{"compound": "amorphous niobium-boron-tellurium (38 at.% Nb, 6 at.% B and 56 at.% Te)", "method": "ML-DFT-r2SCAN", "remark": "a learned potential made the glass", "density [g/cm³]": 6.04}
{"compound": "amorphous Hf-La-Zr-Si-O (cation ratio Hf:La:Zr:Si = 56:29:8:7)", "method": "ML-r²SCAN+rVV10", "remark": "a learned potential made the glass", "density [g/cm³]": 7.66}
{"compound": "amorphous B35Si31Ge24Al10 oxide", "method": "ML-r²SCAN+rVV10", "remark": "a learned potential made the glass", "density [g/cm³]": 2.53}
{"compound": "amorphous Zn78As13Se9 oxide", "method": "ML-r²SCAN+rVV10", "remark": "a learned potential made the glass", "density [g/cm³]": 5.25}